Estimated by a model fitted to DFT

According to ML-estimated r2SCAN+rVV10, the lanthanum(111)/ruthenium dioxide (110) (rutile type) interface (remark: this method has passed no lab check, and failed one on pairs that react) has an ideal work of separation (W_sep) of 4.7 J/m2.
At the ML-estimated r2SCAN+rVV10 level, I-4 Ni3P(110) on P63/mmc Na3P(0001) (remark: this method failed a lab check: work of separation) shows a separation work of 0.99 J/m2.
At the ML-estimated r2SCAN+rVV10 level, F-43m InP(100) on Pbcn Rh2S3(100) shows a separation work of 1.55 J/m2.
At the ML-estimated r2SCAN+rVV10 level, the gold(111)/hafnium oxide (210) (polar orthorhombic hafnia structure) interface (remark: this method failed a lab check: a work of adhesion's change between two substrates) shows an ideal work of separation (W_sep) of 0.88 J/m2.
At the ML-estimated r2SCAN+rVV10 level, the beryllium(0001)/molybdenum diselenide (0001) interface (remark: this method failed a lab check: work of separation) shows a separation work of 0.38 J/m2.
At the ML-estimated r2SCAN+rVV10 level, Fd-3m LaRh2(100) on P63mc Ru7B3(0001) shows a separation work of 3.67 J/m2.
At the ML-estimated r2SCAN+rVV10 level, the molybdenum monocarbide (11-20)/PtCoO2(0001) interface shows a separation work of 6.24 J/m2.
According to ML-estimated r2SCAN+rVV10, the V3B2(201)/Ta2Se(001) interface has a separation work of 1.28 J/m2.
At the ML-estimated r2SCAN+rVV10 level, the dysprosium(10-10)/YIr2(111) interface shows a separation work of 3.64 J/m2.
At the ML-estimated r2SCAN+rVV10 level, the tetragonal barium titanate (110)/yttrium fluorosulfide (10-10) interface shows a separation work of 1.17 J/m2.
At the ML-estimated r2SCAN+rVV10 level, the YGe(010)/CuNbO3(110) interface (remark: this method failed a lab check: work of separation) shows a separation work of 1.85 J/m2.
According to ML-estimated r2SCAN+rVV10, Pnma MoGe2(001) on Cmcm SrSn(111) has a separation work of 1.98 J/m2.